Estimates for ideal, clean interfaces

When a film of Ni3B(010) (Pnma) on AuSn(0001) (P6_3/mmc) is calculated with ML-r2SCAN+rVV10, the ideal work of separation is 3.46 J/m^2.
When I4/mmm ZrH2(112) on P3121 GaPO4(10-12) is calculated with ML-r2SCAN+rVV10 (remark: this method failed a lab check: work of separation), the ideal work of separation is 2.38 J/m^2.
We ran ML-r2SCAN+rVV10 on a film of Cd(0001) (P6_3/mmc) on AlAs(110) (F-43m) (remark: this method failed a lab check: work of separation) and found that its ideal work of separation is 0.61 J/m^2.
We ran ML-r2SCAN+rVV10 on a film of MgAu(110) (Pm-3m) on Ta2Si(211) (I4/mcm) and found that its ideal work of separation is 2.53 J/m^2.
We ran ML-r2SCAN+rVV10 on a film of Co2AlSi2(0001) (P-3m1) on As2Te3(100) (C2/m) (remark: this method failed a lab check: work of separation) and found that its ideal work of separation is 0.58 J/m^2.
We ran ML-r2SCAN+rVV10 on a film of WTe2(001) (Pmn2_1) on W(100) (Im-3m) and found that its ideal work of separation is 1.97 J/m^2.
We ran ML-r2SCAN+rVV10 on Pnma Ir2Si(010) on Fm-3m HfB12(110) and found that its ideal work of separation is 4.84 J/m^2.
We ran ML-r2SCAN+rVV10 on a film of HoTl(111) (Pm-3m) on NdHg(111) (Pm-3m) and found that its ideal work of separation is 2.33 J/m^2.
When a film of FePt(101) (P4/mmm) on ZrO2(101) (P4_2/nmc) is calculated with ML-r2SCAN+rVV10 (remark: this method failed a lab check: work of separation), the ideal work of separation is 1.24 J/m^2.
We ran ML-r2SCAN+rVV10 on a film of V2C(110) (Pbcn) on TaB(010) (Cmcm) and found that its ideal work of separation is 5.34 J/m^2.
We ran ML-r2SCAN+rVV10 on a film of ZnTe(110) (F-43m) on NaBr(100) (Fm-3m) and found that its ideal work of separation is 0.23 J/m^2.
When a film of ZrTe2(0001) (P-3m1) on LaYO3(110) (Pnma) is calculated with ML-r2SCAN+rVV10 (remark: this method failed a lab check: work of separation), the ideal work of separation is 0.38 J/m^2.
We ran ML-r2SCAN+rVV10 on Pn-3m Ag2O(110) on F-43m AlP(110) and found that its ideal work of separation is 2.29 J/m^2.
When a film of La(0001) (P6_3/mmc) on NdTe(100) (Fm-3m) is calculated with ML-r2SCAN+rVV10, the ideal work of separation is 1.35 J/m^2.
When Mo(110) on TaN-ended TaN(11−21) (ε-TaN structure) is calculated with ML-r2SCAN+rVV10 (remark: this method has passed no lab check, and failed one on pairs that react), the ideal work of separation is 3.59 J/m^2.
When Pd(001) on top of PbO(001) is calculated with ML-r2SCAN+rVV10 (remark: this method failed a lab check: a work of adhesion's change between two substrates), the ideal work of separation is 1.36 J/m^2.
We ran ML-r2SCAN+rVV10 on a film of Nb(110) (Im-3m) on Nb5Se4(100) (I4/m) and found that its ideal work of separation is 1.91 J/m^2.
When a film of TaN(10-10) (P-6m2) on BaSe(100) (Fm-3m) is calculated with ML-r2SCAN+rVV10 (remark: this method failed a lab check: work of separation), the ideal work of separation is 0.67 J/m^2.
When a film of Ti6Ge5(110) (Ibam) on Re(10-11) (P6_3/mmc) is calculated with ML-r2SCAN+rVV10, the ideal work of separation is 5.03 J/m^2.
When a film of Cr2AlC(0001) (P6_3/mmc) on Mg2NF(101) (I4_1/amd) is calculated with ML-r2SCAN+rVV10 (remark: this method failed a lab check: work of separation), the ideal work of separation is 1.25 J/m^2.
When P42/mnm Ti2N(110) on Immm Na2PtO2(011) is calculated with ML-r2SCAN+rVV10 (remark: this method failed a lab check: work of separation), the ideal work of separation is 1.61 J/m^2.
We ran ML-r2SCAN+rVV10 on a film of Cs(110) (Im-3m) on LaZn(100) (Pm-3m) and found that its ideal work of separation is 0.55 J/m^2.
When a film of Li(110) (Im-3m) on TiB2(10-12) (P6/mmm) is calculated with ML-r2SCAN+rVV10, the ideal work of separation is 2.79 J/m^2.
We ran ML-r2SCAN+rVV10 on I-42d CuInS2(110) on Fm-3m NaCl(110) and found that its ideal work of separation is 0.67 J/m^2.